Output of a DFT surrogate for possibly hypothetical materials (not simulated directly).

[ML-r2SCAN+U shifted to the HSE06 gap] Na2FeIrO6 (P21/c): Δn at 589 nm = 0.60
[ML-r2SCAN shifted to the HSE06 gap] Mg2O8Pt3 (C2/m, no. 12): Δn at 589 nm = 0.248
[ML-r2SCAN+rVV10 shifted to the HSE06 gap] As5H16C10S2N5O (P-1): Δn at 589 nm = 0.33
[ML-r2SCAN+rVV10 shifted to the HSE06 gap] Fr2NiP2 (Cmcm, no. 63): Δn at 589 nm = 0.82
[ML-r2SCAN+rVV10 shifted to the HSE06 gap] Bi4F3IOTe3 (Cm, no. 8): Δn at 589 nm = 0.83
[an ML model of an independent-particle absorption spectrum (r2SCAN, shifted to HSE06's gap)] B4Mo2O19Sn2Zn3 (P1, no. 1): Δn at 589 nm = 0.083
[ML-r2SCAN+U shifted to the HSE06 gap] BaTi2(P2O7)2 (C2/c): Δn at 589 nm = 0.044
[ML-r2SCAN shifted to the HSE06 gap] BaMg2P2 (P-3m1, no. 164): Δn at 589 nm = 0.105
[ML-r2SCAN+U shifted to the HSE06 gap] CuMnF6 (R-3): Δn at 589 nm = 0.070
[ML-r2SCAN+rVV10 shifted to the HSE06 gap] GaLiS4Sr2 (P2_1/m, no. 11): Δn at 589 nm = 0.038
[an ML model of an independent-particle absorption spectrum (r2SCAN, shifted to HSE06's gap)] CaCu2SSnTe3 (Cm, no. 8): Δn at 589 nm = 0.50
[ML-r2SCAN shifted to the HSE06 gap] Ba2Sc2Ga3AgO10 (C2/c): Δn at 589 nm = 0.039
[ML-r2SCAN shifted to the HSE06 gap] Bi15O24Tl (Pm, no. 6): Δn at 589 nm = 0.037
[ML-r2SCAN+rVV10 shifted to the HSE06 gap] C12H22N2O2S2 (P-1, no. 2): Δn at 589 nm = 0.196
[ML-r2SCAN+rVV10 shifted to the HSE06 gap] O6Se2Ti (P3m1, no. 156): Δn at 589 nm = 0.177
[ML-r2SCAN shifted to the HSE06 gap] B5Ba2NaO10 (P2_1/c, no. 14): Δn at 589 nm = 0.032